# Estimates from a network trained on simulations (not simulated directly)

Calculations on LiZr2Ti2GaO8 (space group P-1, no. 2) with ML-r2SCAN+U yield a hole effective mass of 5.8 mₑ.
With ML-r2SCAN+rVV10, we obtain for Cs2ReBrCl5 (space group I4mm, no. 107) a hole effective mass of 3.4 mₑ.
Calculations on K4Er(As3O9)2Cl·3H2O (space group P63/m) with ML-r²SCAN yield a hole effective mass of 15.3 mₑ.
Calculations on Bi2W3O12 (space group C2/c, no. 15) with ML-r²SCAN yield a hole effective mass of 1.86 mₑ.
Calculations on CaCoO3 (space group P21/m, no. 11) with ML-r2SCAN+U yield a hole effective mass of 3.6 mₑ.
With ML-r²SCAN, we obtain for Mn6In2O9 (space group P-31m, no. 162) a hole effective mass of 3.14 mₑ.
With ML-r2SCAN+rVV10, we obtain for Rb4ZnP2 (space group R-3m) a hole effective mass of 3.10 mₑ.
Calculations on CaTi4(AsO4)6 (space group R-3) with ML-r²SCAN yield a hole effective mass of 12.8 mₑ.
With ML-r²SCAN, we obtain for Y9Al3Zn2NiS21 (space group R3m, no. 160) a hole effective mass of 4.4 mₑ.
With ML-r2SCAN+U, we obtain for Li4Mn3Cr(AsO4)4 (space group Pm, no. 6) a hole effective mass of 8.2 mₑ.
With ML-r2SCAN, averaged at 300 K, over all directions, we obtain for BeGa2SiN4 (space group Pmn21) a ⟨mh*⟩ of 1.18 mₑ.
Calculations on Cs2InAsTe (space group Pmna, no. 53) with ML-r2SCAN+rVV10 yield a hole effective mass of 1.34 mₑ.
Calculations on C6H4KN3O3S (space group P212121) with ML-r2SCAN+rVV10 yield a hole effective mass of 14.4 mₑ.
Calculations on C18H36Cl4Br8O6U (space group P-1, no. 2) with ML-r2SCAN+rVV10 yield a hole effective mass of 12.5 mₑ.
Calculations on RaLu4Si3O13 (space group P63, no. 173) with ML-r²SCAN yield a hole effective mass of 7.2 mₑ.
Calculations on Y3Tl9GeBi6S2O18 (space group P-1, no. 2) with ML-r2SCAN+rVV10 yield a hole effective mass of 1.74 mₑ.